Machine-learning estimates, not calculations

zinc-blende SiGe, complex formed by the O interstitial and the Na interstitial (O_i–Na_i), an ordered alloy; surrogate HSE06; complex binding energy (neutral pair from neutral constituents, energy cost of separating the pair) 0.33 eV
diamond (C), complex formed by the Ni interstitial and Co on a lattice site (Ni_i–Co_C); surrogate HSE06; complex binding energy (Co_C^0 + Ni_i^1+ ⇌ (Co_C-Ni_i)^1+, energy cost of separating the pair) 1.99 eV
Si, complex formed by the Na interstitial and Se on a lattice site (Na_i–Se_Si); ML-estimated HSE06; complex binding energy (neutral pair from neutral constituents, energy cost of separating the pair) 0.57 eV
zinc-blende InP in F-43m, Sc on In's site next to a vacancy of P; estimated HSE06; complex binding energy (Sc_In^0 + V_P^1+ ⇌ (Sc_In-V_P)^1+, energy cost of separating the pair) 0.15 eV
zinc-blende BAs, interstitial Au diffusion, charge state +1; ML-predicted HSE06; migration barrier 1.09 eV
ZnO, complex formed by a Sc substitutional on Zn and a Ba substitutional on Zn (ScZn–BaZn); estimated HSE06; complex binding energy (Fermi energy at mid-gap, energy cost of separating the pair) 0.1 eV
bixbyite Sc2O3, complex formed by a Mg substitutional on Sc and a C substitutional on O (MgSc–CO); ML-HSE06; complex binding energy (Fermi energy at the conduction band edge, energy cost of separating the pair) -0.75 eV
rutile SnO2 in P42/mnm, Ca on Sn's site next to Si on Sn's site; surrogate HSE06; complex binding energy (Ca_Sn^1- + Si_Sn^0 ⇌ (Ca_Sn-Si_Sn)^1-, energy cost of separating the pair) 0.89 eV